Neural-network predictions for real and hypothetical materials (not simulated directly)

amorphous lanthanum titanium oxynitride (Ti/(La+Ti) = 0.13, N/(N+O) = 0.36) | ML-r2SCAN with HSE06's shift (remark: a learned potential made the glass; this method failed a lab check) | estimated Tauc gap: 2.97 eV